In place of calculations or measurements, all entries below give a machine-learned model's estimate of what the named method would yield. Some random noise has been added.

Using estimated r2SCAN, we find that the separation energy per unit area (after relaxation, impurity kept on the side that minimizes the energy) for Ru(0001) on Nb2O5(111) (B-type pentoxide structure) with 2.0 B atoms per square nanometre where the two meet (remark: not checked against measurements) is 1.0 J/m².
Question: For CuTe on Si(001) with B at a site normally held by Si at the interface (remark: an idealized interface), what is the interfacial segregation energy in estimated r2SCAN? Answer: -1.1 eV.
For a vacancy left by a missing P atom adjacent to La substituting for In in zinc-blende InP, the estimated HSE06 binding energy (cost of moving the two defects far apart, all species neutral) is 1.2 eV.
For Be occupying one Si site and the Cr_Si substitutional defect on neighbouring sites in SiGe (remark: all defects neutral), the defect-defect binding energy at the estimated HSE06 level of theory is 0.6 eV.
The table lists the estimated HSE06 binding energy (cost of moving the two defects far apart, all species neutral) for the nearest-neighbour pair of one Co atom adsorbed on the sheet and W on the Mo sublattice in monolayer MoSe2 as about 1.4 eV.
Using estimated HSE06, we find that the defect-defect binding energy for the Sn-on-Ge substitution directly beside an extra Cr atom between lattice sites in SiGe, ordered as zinc blende (the real alloy is random) (remark: all defects neutral) is about 0.4 eV.
If you need the work of separation (relaxed, with the impurity staying on whichever surface gives the lower energy) for Sr(001) on YSi(010) (CrB structure) with 4.7 C atoms per square nanometre trapped beneath the film (remark: this method has passed no lab check, and failed one on pairs that react), estimated r2SCAN+rVV10 gives 1.33 J/m².
In this work, the binding energy (separated minus paired, all defects neutral) for Pd on the Si sublattice and an interstitial Sc atom in adjacent positions in the SiGe (F-43m) lattice at the estimated HSE06 level is 1.99 eV.
The estimated r2SCAN result for the relaxed work of adhesion of an overlayer of La(111) on B-ended ZrB2(0001) (aluminium diboride structure) with F at an areal density of 5.1 nm^-2 at the buried interface (remark: not checked against measurements) is 3.5 J/m2.
